Estimates, from a fitted model

# ML-estimated band gap [electronvolts]
Ba0.6Ca3.4HoB3O10: 6.09
KH2(TaO3)3: 3.84
Na2Li2SnS4: 2.91
Li2W1.6Mo0.4O7: 3.62
SiHg2Se4: 1.61
NaIn0.9Al0.1O2: 3.92
KLaN4O12: 4.98
KCa2Ta3O10 (space group P21/m): 3.94
Ni0.4S1.6Si: 1.49
NaSm0.7Er0.3P2S6: 2.65
N8SnSb4: 1.77
Ge0.96V0.04O2: 4.15
NaCl0.75F0.25: 8.43
ZrPtO4: 2.32
Bi0.99Fe0.01YbO3: 3.23
Mg2Cd2TeSe3: 2.50
K3Sb2I9: 2.00
NiGeAs2O8: 3.85
K2.85Cs0.15NbS4: 3.09
Mo0.3Te0.7H4CN2O4 (space group P2/c, No. 13): 3.20
MgO0.97Se0.03: 7.10
Cd0.98Al0.02O: 2.59
Ag2BaSiSe4: 1.79
CuCo0.02Ni0.98C4N4: 2.65